Surrogate-model predictions

Compound & Space group & Case & Theory & Result \\
\hline
germanium & - & C_i interstitial next to interstitial oxygen & estimated HSE06 & pair binding energy for a Fermi level at the valence band's top 1.19 eV \\
bulk hexagonal BN & - & V_N-Na_i pair & ML-estimated HSE06 & binding energy with pair and constituents neutral 3.8 eV \\
wurtzite GaN & - & Ta_Ga substitution next to a Ga_i interstitial & ML-estimated HSE06 & binding energy with pair and constituents neutral 1.55 eV \\
α-quartz SiO2 & - & bromine on the oxygen site next to substitutional tin on the silicon sublattice & estimated HSE06 & binding energy at E_F = mid-gap 0.44 eV \\
Hf0.5Zr0.5O2 in hafnia's polar orthorhombic form, with Hf and Zr in alternate (001) planes & - & complex of substitutional germanium on the zirconium sublattice and nitrogen on the oxygen site & ML-estimated HSE06 & binding energy of the +1 complex 1.04 eV \\
diamond & - & nearest-neighbour pair of the Ge_C substitutional defect and the Cu interstitial & ML-predicted HSE06 & binding energy for all-neutral constituents 0.1 eV \\
HfO2 & Pca21 & In on Hf's site next to interstitial O & estimated HSE06 & equilibrium binding energy at mid-gap -0.04 eV \\
Si-I & - & one Ge atom in place of a host Si atom immediately neighbouring the K interstitial & surrogate HSE06 & fixed-charge binding energy for Ge_Si(0) + K_i(+1) → Ge_Si–K_i(+1) 0.05 eV \\
InGaZnO4 & P2/m & Nb substituting for Ga adjacent to Zn on the Ga sublattice, an ordered alloy & ML-HSE06 & pair binding energy (Nb_Ga(+2) + Zn_Ga(-1) → Nb_Ga–Zn_Ga(+1)) 0.9 eV \\
bixbyite In2O3 & Ia-3 & C occupying one O site as a nearest neighbour of the Te-on-O substitution & ML-predicted HSE06 & energy gain upon C_O(+2) + Te_O(0) + 2 e⁻ → C_O–Te_O(0) 0.92 eV \\
wurtzite AlN & - & 1NN complex of Be at an interstitial site with In occupying one Al site & estimated HSE06 & pair binding energy for a Fermi level at the valence band's top 0.15 eV \\
3C-SiC & - & B-on-C substitution and the F_i defect side by side & ML-predicted HSE06 & energy lowering upon pairing, B_C(0) + F_i(-1) → B_C–F_i(-1) 0.95 eV \\